Rough figures, taken from calculations and perturbed at random.

Within approximate HSE, the energy of partitioning from GaN into Al0.25Ga0.75N for Mg in place of Al or Ga at the interface of Al0.25Ga0.75N on GaN(0001) (2.85×10¹⁴ per cm²) comes to about -0.1 eV.
If approximate r²SCAN is used for Pt migration by the interstitial mechanism in In2O3 (Ia-3, bixbyite, charge +2) (remark: r2SCAN's barrier changed by +0.32 eV from the smaller supercell to the larger, so it may not be converged in the cell's size), the resulting 3D migration energy barrier Em is about 1.54 eV.
Within the approximate r2SCAN+rVV10 approximation, the work of separation W_sep for Aem2 Bi2TeO5(100) on F-43m BeTe(110) takes the value about 0.69 J m-2.
For monolayer GaSe on Td-MoTe2 (remark: this method failed a lab check: a barrier's change between two contacts, against spectra), approximate r2SCAN+rVV10 with HSE06 band edges gives the EF − Ev at the interface as about 2.03 eV.
For a defect pair of a silicon-for-yttrium substitution and a silicon-for-yttrium substitution in cubic yttrium(III) oxide (Ia-3, cubic) (remark: the host may rearrange around Si_Y–Si_Y(0); the host may rearrange around Si_Y–Si_Y(-2)), the E(0/2-) - E_VBM at the approximate PBE0 level of theory is about 5.1 eV.
The approximate HSE value of the Eb for neutral defects (isolated defects minus complex) for a defect pair of a tin-for-silicon substitution and interstitial lithium in alpha-quartz silicon dioxide (P3_221, trigonal) is 2.27 eV.
The entry for CdBr2 on MoTeS (remark: this method failed a lab check: barrier for holes) records the approximate r2SCAN+rVV10 with HSE06 band edges barrier height for holes going from MoTeS to CdBr2 as 2.1 eV.
In the case of a MgCl2/Mo0.5W0.5S2 van der Waals heterostructure, the barrier height for electrons going from Mo0.5W0.5S2 to MgCl2 from approximate r2SCAN+rVV10 with HSE06 band edges is 2.2 eV.
The rigid work of separation obtained with approximate r2SCAN+rVV10 for monolayer WSSe (S side down) on Ti(10-10) (remark: the sheet didn't stay whole) is 3.75 J m-2.
For the E_CBM - E(5+/4+) for a defect pair of a nitrogen-for-oxygen substitution and a silicon-for-zirconium substitution in monoclinic zirconium oxide (remark: N_O–Si_Zr(+5) can rearrange into a lower defect; N_O–Si_Zr(+5) may not be converged; N_O–Si_Zr(+4) has rearranged away from the named sites), the approximate HSE value is about 4.70 eV.
We consider Cl migration by the interstitial mechanism in Ga2O3 (C2/m, β-phase, charge -1), for which the approximate r²SCAN upper-bound migration barrier for 3D percolation is 3.0 eV.
